At the ML-r2SCAN with HSE06 band edges level, Hᵢ in GeNb₂O₇ [No. 1] (at the defect's most favorable μ limit) (remark: further charges may be stable) shows an energy of defect formation with the Fermi level at the gap centre of -0.5 eV. According to ML-r2SCAN with HSE06 band edges, Mg(Ga) in GaN [No. 186] (at the defect's most favorable μ limit) (remark: further charges may be stable) has an energy of defect formation with the Fermi level at the gap centre of 0.8 eV. At the ML-r2SCAN with HSE06 band edges level, V(Cr) in Cr₂YNaO₈ [No. 119] (at the defect's most favorable μ limit) (remark: further charges may be stable) shows an energy of defect formation with the Fermi level at the gap centre of 5.3 eV. At the ML-r2SCAN with HSE06 band edges level, N(Se) in GeIrSe [No. 4] (at the defect's most favorable μ limit) (remark: further charges may be stable) shows an energy of defect formation with the Fermi level at the gap centre of 3.4 eV. At the ML-r2SCAN with HSE06 band edges level, Ga(Si) in thortveitite-type In₂Si₂O₇ (at the defect's most favorable μ limit) (remark: further charges may be stable) shows an energy of defect formation with the Fermi level at the gap centre of 1.6 eV. According to ML-r2SCAN with HSE06 band edges, Znᵢ in V₂Cu₂O₇ [No. 15] (at the defect's most favorable μ limit) (remark: further charges may be stable) has an energy of defect formation with the Fermi level at the gap centre of 0.7 eV. At the ML-r2SCAN with HSE06 band edges level, Y(P) in GaP [No. 186] (at the defect's most favorable μ limit) (remark: further charges may be stable) shows an energy of defect formation with the Fermi level at the gap centre of 4.0 eV. According to ML-r2SCAN with HSE06 band edges, Li(Mg) in MgBa₄Si₂N₆ [No. 70] (at the defect's most favorable μ limit) (remark: further charges may be stable) has an energy of defect formation with the Fermi level at the gap centre of 0.7 eV.